Machine-learning estimates, not calculations

HfO₂ (hafnium(IV) oxide) (space group #29), O-site vacancy complexed with an interstitial Cu atom (V_O–Cuᵢ) / surrogate DFT-HSE06 / complex binding energy ((V_O-Cuᵢ)[2−] formed from V_O[−] + Cuᵢ[−], isolated defects minus complex) 1.38 eV